Cu migration by the vacancy mechanism in Cu2CoSiSe4 (P21/m) (charge: 1, path: the easiest) was studied in ML-r²SCAN on a learned potential's paths, where its migration barrier equals 0.67 eV.

Interstitial Sc (Sc$_{\mathrm{i}}$) diffusion in orthorhombic ScZrZn$_{4}$ (#71) (path: the easiest) was studied in ML-r²SCAN on a learned potential's paths, where its migration barrier equals 0.54 eV.

Li diffusion via vacancies in cubic Li$_{3}$VO$_{4}$ (#217) (ion charge: 1, path: the easiest) was studied in ML-HSE06 on a learned potential's paths, where its migration barrier equals 0.49 eV.

Within ML-r²SCAN on a learned potential's paths, S diffusion via vacancies in tetragonal Tm$_{4}$As$_{3}$S$_{3}$ (#99) (path: the easiest) is found to have a migration barrier of 1.86 eV.

Within ML-r²SCAN on a learned potential's paths, interstitial B (B$_{\mathrm{i}}$) diffusion in orthorhombic NbPdB (#63) (path: the easiest) is found to have a migration barrier of 1.76 eV.

Within ML-r²SCAN on a learned potential's paths, interstitial Se (Se$_{\mathrm{i}}$) diffusion in tetragonal SrZn$_{4}$Se$_{5}$ (#119) (path: the easiest) is found to have a migration barrier of 0.32 eV.

Within ML-r²SCAN on a learned potential's paths, Ge migration by the interstitial mechanism in Pd4InGe (Pmc21) (path: the easiest) is found to have a migration barrier of 0.70 eV.

P diffusion via vacancies in NZP (NaZr$_{2}$(PO$_{4}$)$_{3}$) (ion charge: 1, path: the easiest) was studied in ML-r²SCAN on a learned potential's paths, where its migration barrier equals 2.25 eV.

Within ML-r²SCAN on a learned potential's paths, interstitial Al (Al$_{\mathrm{i}}$) diffusion in trigonal Au$_{2}$Al$_{3}$ (#164) (path: the easiest) is found to have a migration barrier of 0.52 eV.

Within ML-HSE06 on a learned potential's paths, Cu diffusion via vacancies in tetragonal Cu$_{2}$CdSnS$_{4}$ (#121) (ion charge: 1, path: the easiest) is found to have a migration barrier of 1.13 eV.

Lu diffusion via vacancies in tetragonal Lu$_{3}$C$_{4}$ (#128) (path: the easiest) was studied in ML-r²SCAN on a learned potential's paths, where its migration barrier equals 1.83 eV.

La diffusion via vacancies in monoclinic La$_{2}$Ru (#12) (path: the easiest) was studied in ML-r²SCAN on a learned potential's paths, where its migration barrier equals 0.62 eV.

Within ML-r²SCAN on a learned potential's paths, interstitial Be (Be$_{\mathrm{i}}$) diffusion in cubic MgBe$_{2}$TeSe$_{2}$ (#216) (ion charge: 2, path: the easiest) is found to have a migration barrier of 0.54 eV.

Within ML-r²SCAN on a learned potential's paths, Zn migration by the interstitial mechanism in Y3ScZn4 (P4/mmm) (path: the easiest) is found to have a migration barrier of 0.31 eV.

Within ML-HSE06 on a learned potential's paths, Cu diffusion via vacancies in orthorhombic Cu$_{2}$Nb$_{2}$O$_{7}$ (#43) (ion charge: 2, path: the easiest) is found to have a migration barrier of 1.20 eV.

H diffusion via vacancies in orthorhombic Li$_{4}$Si$_{2}$H (#65) (path: the easiest) was studied in ML-r²SCAN on a learned potential's paths, where its migration barrier equals 1.05 eV.

Interstitial Sr (Sr$_{\mathrm{i}}$) diffusion in cubic Sr$_{3}$AlGeWSO$_{4}$ (#221) (ion charge: 2, path: the easiest) was studied in ML-r²SCAN on a learned potential's paths, where its migration barrier equals 0.65 eV.

Within ML-r²SCAN+rVV10 on a learned potential's paths, interstitial Ag (Ag$_{\mathrm{i}}$) diffusion in orthorhombic BaDyAgTe$_{3}$ (#63) (ion charge: 1, path: the easiest) is found to have a migration barrier of 0.73 eV.

Within ML-r²SCAN on a learned potential's paths, Ge migration by the interstitial mechanism in Hf2Ge (Fmmm) (path: the easiest) is found to have a migration barrier of 1.09 eV.

Strontium vacancy hopping in orthorhombic Sr₃(NdH₄)₃(NdO₃) (Cmc2₁, no. 36) (ion charge: 2, path: the easiest) was studied in ML-r²SCAN on a learned potential's paths, where its migration barrier equals 1.33 eV.

Within ML-HSE06 on a learned potential's paths, O diffusion via vacancies in tetragonal GeO$_{2}$ (#136) (ion charge: -2, path: the easiest) is found to have a migration barrier of 1.72 eV.

Within ML-r²SCAN on a learned potential's paths, Ga diffusion via vacancies in orthorhombic LaPdGa$_{3}$ (#63) (path: the easiest) is found to have a migration barrier of 0.62 eV.

Ca diffusion via vacancies in tetragonal CaMg$_{2}$MnS$_{4}$ (#139) (ion charge: 1, path: the easiest) was studied in ML-r²SCAN+rVV10 on a learned potential's paths, where its migration barrier equals 1.30 eV.

Interstitial S (S$_{\mathrm{i}}$) diffusion in orthorhombic Cu$_{3}$TeS$_{2}$ (#44) (path: the easiest) was studied in ML-HSE06 on a learned potential's paths, where its migration barrier equals 0.49 eV.